Machine-learning estimates for materials that may not exist (not calculations):

P4mm BaTiO3(100)/R-3c Ga2O3(01-12) | ML-r2SCAN+rVV10 (remark: this method failed a lab check) | work of separation: 2.36 J/m²
I4mm BaSrTi2O6(100) [perovskite (110)]/I4/mmm K2MgH4(001) | ML-r2SCAN+rVV10 (remark: this method failed a lab check) | work of separation: 0.47 J/m²
Fd-3m ZrMo2(111)/Fm-3m PbS(100) | ML-r2SCAN+rVV10 (remark: this method failed a lab check) | work of separation: 2.86 J/m²
I4/mcm TlInSe2(110)/P6_3/m AcBr3(10-10) | ML-r2SCAN+rVV10 (remark: this method failed a lab check) | work of separation: 0.22 J/m²
P4/nmm TaMoN(001)/F-43m GaP(110) | ML-r2SCAN+rVV10 (remark: this method failed a lab check) | work of separation: 1.17 J/m²
F-43m CdSe(110) on I-42d AgInSe2(110) | ML-r2SCAN+rVV10 (remark: this method failed a lab check) | work of separation: 0.92 J/m²
I4/mcm Mo5Si3(110)/R3m Ga3PO7(11-20), coincidence cell 2 | ML-r2SCAN+rVV10 (remark: this method failed a lab check) | work of separation: 2.63 J/m²
P2_13 RhSi(110)/P6_3/mmc YSF(0001) | ML-r2SCAN+rVV10 (remark: this method failed a lab check) | work of separation: 0.67 J/m²
P2_1/m Bi2In4S9(001)/P6_3mc AlN(10-10) | ML-r2SCAN+rVV10 (remark: this method failed a lab check) | work of separation: 1.39 J/m²
P2_13 RuSi(100)/Pnma NiGe(001), coincidence cell 2 | ML-r2SCAN+rVV10 (remark: this method failed a lab check) | work of separation: 2.89 J/m²
Cmcm Sr2Ta2O7(010)/Cc Cu2SnS3(010) | ML-r2SCAN+rVV10 (remark: this method failed a lab check) | work of separation: 0.77 J/m²
P6_3/mmc Ta4AlC3(0001)/Pnma CaSc2O4(001) | ML-r2SCAN+rVV10 (remark: this method failed a lab check) | work of separation: 1.87 J/m²
P-6m2 WC(10-11)/Pm-3m HfRu(111) | ML-r2SCAN+rVV10 (remark: this method failed a lab check) | work of separation: 5.33 J/m²
P2_1/m ZrTe3(10-1)/Fm-3m Cu(100), coincidence cell 2 | ML-r2SCAN+rVV10 (remark: this method failed a lab check) | work of separation: 1.42 J/m²
Fm-3m KF(100) on P-3m1 Ag2BaS2(10-11) | ML-r2SCAN+rVV10 (remark: this method failed a lab check) | work of separation: 0.44 J/m²
Fd-3m YPt2(110) on P42/mnm NiF2(110) | ML-r2SCAN+rVV10 (remark: this method failed a lab check) | work of separation: 1.77 J/m²
F-43m BeTe(111)B/P6_3mc ZnO(10-10) | ML-r2SCAN+rVV10 (remark: this method failed a lab check) | work of separation: 1.63 J/m²
I41/a CaWO4(112) on R-3m Cs2O(0001) | ML-r2SCAN+rVV10 (remark: this method failed a lab check) | work of separation: 0.29 J/m²
Fm-3m YSb(100)/Cmcm ZrSi2(010) | ML-r2SCAN+rVV10 (remark: this method failed a lab check) | work of separation: 1.80 J/m²
Fm-3m HoAs(100)/P6/mmm TaB2(10-12) | ML-r2SCAN+rVV10 (remark: this method failed a lab check) | work of separation: 2.20 J/m²
Cmce CoGe2(111)/F-43m CdTe(110) | ML-r2SCAN+rVV10 (remark: this method failed a lab check) | work of separation: 0.82 J/m²
Im-3m K(110)/F-43m GaSb(100) | ML-r2SCAN+rVV10 (remark: this method failed a lab check) | work of separation: 0.96 J/m²
P4/nmm ZrS(001) on F-43m TaRuSb(110) | ML-r2SCAN+rVV10 (remark: this method failed a lab check) | work of separation: 1.53 J/m²
P4/mmm FePt(001) on I41/a AgTcO4(001) | ML-r2SCAN+rVV10 (remark: this method failed a lab check) | work of separation: 2.92 J/m²